Machine-learning estimates, not calculations

Formula	Theory	Remark	Work of interfacial separation [J/m²]
SrAgP(0001) with a Ni3B(010) overlayer	estimated r2SCAN+rVV10	this method failed a lab check: work of separation	2.5
AlPO4(0001) with a BaNiO3(10-10) overlayer	estimated r2SCAN+rVV10	-	1.7
PdHg(101) with a V6Si5(010) overlayer	estimated r2SCAN+rVV10	-	2.8
Cmcm BaPd(111) on P63/mmc Pm(0001)	estimated r2SCAN+rVV10	-	1.7